Values estimated by a neural network for known or invented materials.

InMgLiTeO6(10-14) surface in No. 146 / ML-r²SCAN / surface energy: 1.4 J/m²
Ta15ReB16 in C2, (010) surface / ML-r²SCAN / surface energy: 3.5 J/m²
SnCdP2(1 0 0) surface in No. 122 / ML-r²SCAN / surface energy: 0.8 J/m²
TiZr2O6(1 3 1) surface in No. 70 / ML-r²SCAN / surface energy: 1.0 J/m²